Rough figures, taken from calculations and perturbed at random

[approximate HSE06] monoclinic ZrO2 (space group P21/c), Ge on Zr's site next to Ta on Zr's site: ε(2+/+) − Ev = 0.4 eV
[approximate HSE06] h-boron nitride (space group P63/mmc, #194), carbon-for-boron substitution next to a carbon-for-boron substitution (CB–CB): binding energy Eb for C_B^{0} + C_B^{0} -> (C_B–C_B)^{0} (energy released on pairing) = 0.26 eV
[approximate HSE06] romarchite (stannous oxide), sodium-for-tin substitution next to an yttrium-for-tin substitution (NaSn–YSn): binding energy Eb for neutral defects (energy released on pairing) = 0.89 eV
[approximate r2SCAN] SnO2 (space group P42/mnm), Fe migration by the interstitial mechanism, rutile, charge +2, unpaired electrons: 4 (remark: In r2SCAN, at the highest saddle, a mostly filled level lies 0.29 eV above the host's conduction edge, so with that method's gap the defect may not hold this charge there): barrier to migration in the [0 0 1] direction = 0.38 eV
[approximate HSE06] monoclinic hafnia (space group P21/c, #14), silicon-for-hafnium substitution next to fluorine in an interstitial position (Si_Hf–F_i) (remark: some electrons of Si_Hf–F_i(-3) may be the host's own; Si_Hf–F_i can rearrange into a lower defect): ε(-/3-) − Ev = 5.32 eV
[approximate HSE06] wurtzite gallium(III) nitride, zinc-for-gallium substitution next to a missing gallium atom (ZnGa–VGa) (remark: Zn_Ga–v_Ga(-4) may not be converged; Zn_Ga–v_Ga can rearrange into a lower defect): binding energy Eb for Fermi level at the conduction band minimum (energy released on pairing) = -1.37 eV
[approximate HSE06] B1 magnesia, sodium-for-magnesium substitution next to a titanium-for-magnesium substitution (NaMg–TiMg): ε(+/0) − Ev = 4.04 eV
[approximate HSE06] anatase titania (space group I41/amd, #141), magnesium-for-titanium substitution next to a missing oxygen atom (MgTi–VO) (remark: Mg_Ti–v_O(+2) is lower with its parts further apart; the host may rearrange around Mg_Ti–v_O(+2); the host may rearrange around Mg_Ti(+2)): binding energy Eb for Fermi level at the host's own trapped hole's level (energy released on pairing) = -0.42 eV
[approximate HSE06] ZnO (zinc(II) oxide) (space group P63mc, #186), lithium–vacancy pair moving on the zinc sublattice, wurtzite, 3- charge state (remark: The guest and the vacancy have formal charges of one sign, so they may repel, and be kept together only by the definition): migration barrier within the (0 0 1) plane = 0.96 eV
[approximate HSE06] wurtzite aluminum nitride (space group P63mc, #186), magnesium-for-aluminum substitution next to a silicon-for-aluminum substitution (MgAl–SiAl): binding energy Eb for Fermi level at the conduction band minimum (energy released on pairing) = 0.32 eV
[approximate HSE06] 2H-tungsten diselenide (space group P63/mmc, #194), tantalum-for-tungsten substitution next to a missing tungsten atom (TaW–VW): binding energy Eb for neutral defects (energy released on pairing) = 0.8 eV
[approximate HSE06] alpha-quartz silicon dioxide, fluorine in an interstitial position next to hydrogen in an interstitial position (F_i–H_i) (remark: F_i can rearrange into a lower defect): binding energy Eb for F_i^{0} + H_i^{+} -> (F_i–H_i)^{+} (energy released on pairing) = 0.75 eV
[approximate HSE06] zinc-blende indium(III) phosphide (space group F-43m, #216), cadmium-for-indium substitution next to a zinc-for-indium substitution (CdIn–ZnIn): binding energy Eb for Fermi level in the middle of the gap (energy released on pairing) = 0.01 eV
[approximate HSE06] beta-gallium(III) oxide, carbon-for-oxygen substitution next to a titanium-for-gallium substitution (CO–TiGa): ε(3+/+) − Ev = 2.14 eV
[approximate HSE06] diamond-cubic Ge (space group Fd-3m), Al on Ge's site next to S on Ge's site: binding energy Eb for Al_Ge^{-} + S_Ge^{0} -> (Al_Ge–S_Ge)^{-} (energy released on pairing) = 0.98 eV
[approximate HSE06] silicon-I, substitutional aluminum next to carbon in an interstitial position (Al_Si–C_i) (remark: Al_Si–C_i can rearrange into a lower defect): ε(0/-) − Ev = 1.21 eV